Surrogate-model predictions

We ran ML-estimated r2SCAN+rVV10 on Fm-3m Ag(110) on Cmc21 Rb2S3(110) (remark: this method failed a lab check: work of separation) and found that its W_sep is 0.5 J/m^2.

When rock-salt TbAs (100) with a fcc Al (111) overlayer is calculated with ML-estimated r2SCAN+rVV10, the W_sep is 1.2 J/m^2.